La4Ti3Ga12O30 (P3, #143) | ML-r2SCAN | average linear thermal expansivity at T = 300 K 8.1 ×10⁻⁶ K⁻¹